Compound & Space group & Case & Method & Remark & (1+/0) charge transition level above the VBM [eV] \\
\hline
SiAs$_2$S$_5$ & P2/c & Si on the As site & ML-r2SCAN with HSE06 band edges & further charges may be stable & 1.14 \\
VLaO$_4$ & I4$_1$/amd & Pt replacing O & ML-r2SCAN with HSE06 band edges & further charges may be stable & 2.54 \\
GeS$_2$ & I-42d & Sb replacing Ge & ML-HSE06 hybrid DFT & further charges may be stable & 1.85 \\
6H-perovskite MgBa$_3$Sb$_2$O$_9$ & - & In replacing O & ML-HSE06 hybrid DFT & further charges may be stable & 3.23 \\
cubic MgRbCl$_3$ & - & missing Cl atom & ML-DD-RSH-CAM & further charges may be stable & 6.11 \\
HfS$_2$ & P6$_3$/mmc & F replacing S & ML-HSE06 hybrid DFT & further charges may be stable & 1.86 \\
BeLi$_6$O$_4$ & P-4m2 & Li interstitial & ML-HSE06 hybrid DFT & further charges may be stable & 6.60 \\
Cd2Sn2As3P & C2 & Cd vacancy & ML-r2SCAN+rVV10 with HSE06 band edges & further charges may be stable & 0.23 \\
Li3In6CuSe11 & P1 & interstitial Cu & ML-r2SCAN with HSE06 band edges & further charges may be stable & 1.60 \\
Sb$_2$S$_3$ & P2$_1$/c & P replacing S & ML-r2SCAN+rVV10 with HSE06 band edges & further charges may be stable & 0.70 \\
W$_2$O$_{11}$P$_2$ & Pnma & Nb replacing W & ML-HSE06 hybrid DFT & further charges may be stable & 1.26 \\
Sn$_3$Zn$_3$Cu$_6$Se$_4$S$_8$ & Cm & Sb replacing Sn & ML-r2SCAN with HSE06 band edges & further charges may be stable & 0.51 \\
In$_3$ScSe$_6$ & P-4m2 & F replacing Se & ML-r2SCAN with HSE06 band edges & further charges may be stable & 1.35 \\
CaAs$_2$O$_6$ & C2/c & Mg replacing Ca & ML-DD-RSH-CAM & further charges may be stable & 2.13 \\
CaBa$_3$Si$_2$ & Ibam & La replacing Ba & ML-r2SCAN with HSE06 band edges & further charges may be stable & 0.32 \\
RaAg2MgV2O8 & P-3 & Ra on Ag's site & ML-r2SCAN with HSE06 band edges & further charges may be stable & 3.48 \\
Cr$_2$GaRbO$_8$ & C2/m & Si replacing Ga & ML-r2SCAN with HSE06 band edges & further charges may be stable & 2.61 \\
BaMgSe$_2$ & P-4m2 & Cr replacing Mg & ML-r2SCAN+rVV10 with HSE06 band edges & further charges may be stable & 1.03 \\
CrPS$_4$ & P-1 & Cr on the S site & ML-HSE06 hybrid DFT & further charges may be stable & 0.98 \\
ZnMgSe$_2$ & I-42d & Tm replacing Mg & ML-DD-RSH-CAM & further charges may be stable; 4f levels left out & 3.63 \\
TiZr$_3$O$_8$ & I-42m & Nb replacing Zr & ML-HSE06 hybrid DFT & further charges may be stable & 3.87 \\
Sc$_2$C$_3$N$_6$ & R-3c & Zr replacing Sc & ML-HSE06 hybrid DFT & further charges may be stable & 3.75 \\
In$_2$MgO$_4$ & R-3m & Mg on the In site & ML-DD-RSH-CAM & further charges may be stable & 1.08 \\
ZnMgSrF$_6$ & P-31c & O replacing F & ML-HSE06 hybrid DFT & further charges may be stable & 1.13 \\